Estimated by a model fitted to DFT

formula	system	functional	remark	transition level above valence band (+2/+1) [eV]
ZnO	complex of a Na substitutional on Zn and vanadium in an interstitial position	ML-estimated HSE06	shallow levels aren't counted	1.79